Surrogate-model predictions

compound  symmetry  case  functional  remark  result
4H-SiC  P63mc  F on Si's site next to Pd on C's site  ML-estimated HSE06 hybrid DFT  -  pairing energy (positive if bound) for F(Si)[1+] + Pd(C)[1+] ⇌ (F(Si)-Pd(C))[2+] 2.42 eV
monoclinic HfO2  P21/c  pair made of a Na dopant on a Hf site and a Ti dopant on a Hf site  surrogate HSE06 hybrid DFT  -  pairing energy (positive if bound) for Na(Hf)[1-] + Ti(Hf)[0] ⇌ (Na(Hf)-Ti(Hf))[1-] 0.54 eV
monoclinic ZrO2  P21/c  pair made of a N dopant on an O site and an interstitial N atom  ML-estimated HSE06 hybrid DFT  -  pairing energy (positive if bound) for N(O)[1-] + N(i)[1-] ⇌ (N(O)-N(i))[2-] -0.05 eV
α-quartz GeO2  P3121  pair made of an In dopant on a Ge site and a Se dopant on an O site  ML-predicted HSE06 hybrid DFT  -  pairing energy (positive if bound) for neutral pair from neutral constituents 1.79 eV
C  Fd-3m  pair made of a substitutional I impurity and an interstitial vanadium atom  estimated HSE06 hybrid DFT  -  pairing energy (positive if bound) for I(C)[1+] + vanadium(i)[0] ⇌ (I(C)-vanadium(i))[1+] 2.98 eV
bixbyite In2O3  -  pair made of a Be dopant on an In site and a Zr dopant on an In site  ML-estimated HSE06 hybrid DFT  shallow levels aren't counted  E(1+/0) - E_VBM 0.82 eV
beta-Ga2O3  -  pair made of a Ge dopant on a Ga site and an interstitial C atom  estimated HSE06 hybrid DFT  -  pairing energy (positive if bound) for Ge(Ga)[1+] + C(i)[2+] ⇌ (Ge(Ga)-C(i))[3+] -0.69 eV
α-BeO  -  pair made of a Ba dopant on a Be site and an interstitial Co atom  ML-estimated HSE06 hybrid DFT  shallow levels aren't counted  E(0/1-) - E_VBM 7.4 eV
wurtzite GaN  P63mc  pair made of an I dopant on a N site and an interstitial Cu atom  ML-predicted HSE06 hybrid DFT  shallow levels aren't counted  E(3+/1+) - E_VBM 2.08 eV
α-quartz SiO2  -  interstitial Pd (Pd(i)) diffusion, charge state +2  surrogate r2SCAN meta-GGA  -  migration barrier 0.51 eV
α-Al2O3  -  pair made of a C dopant on an Al site and an O-on-Al antisite  ML-estimated HSE06 hybrid DFT  shallow levels aren't counted  E(4-/6-) - E_VBM 6.91 eV
HfZrO4  Pc  pair made of a Zr monovacancy and a native O interstitial, chemically ordered alloy  ML-HSE06 hybrid DFT  -  pairing energy (positive if bound) for V(Zr)[4-] + O(i)[0] ⇌ (V(Zr)-O(i))[4-] 1.28 eV
Si  Fd-3m  Br migration by the interstitial mechanism, diamond-cubic, charge -1  ML-estimated r2SCAN meta-GGA  -  migration barrier 1.18 eV
zinc-blende GaAs  F-43m  pair made of a Ga-on-As antisite and a Sc dopant on a Ga site  ML-predicted HSE06 hybrid DFT  -  pairing energy (positive if bound) for Ga(As)[1+] + Sc(Ga)[0] ⇌ (Ga(As)-Sc(Ga))[1+] 0.32 eV
wurtzite AlN  P63mc  Ga on Al's site next to In on Al's site  ML-HSE06 hybrid DFT  -  pairing energy (positive if bound) for neutral pair from neutral constituents -0.01 eV
zinc-blende GaP  F-43m  pair made of a Cd dopant on a Ga site and an Y dopant on a Ga site  surrogate HSE06 hybrid DFT  -  pairing energy (positive if bound) for Cd(Ga)[1-] + Y(Ga)[0] + h⁺ ⇌ (Cd(Ga)-Y(Ga))[0] 0.11 eV
anatase TiO2  -  diffusion of the F(O)-V(O) complex, charge state +1  ML-predicted HSE06 hybrid DFT  -  migration barrier 2.44 eV
InGaZnO4  P2/m  pair made of a Ta dopant on an In site and a native In interstitial, chemically ordered alloy  ML-HSE06 hybrid DFT  -  pairing energy (positive if bound) for Fermi level in the middle of the gap -1.5 eV